# Estimates from a network trained on simulations for materials that may not exist (not first-principles results)

compound; theory; remark; work of adhesion Wad for rigid separation [J/m^2]
interface between largely disordered Pt3Sr and amorphous Al2O3; ML-r2SCAN; a learned potential made the glass; 2.2
interface between MgRu and amorphous ZrO2; ML-r2SCAN; a learned potential made the glass; 2.3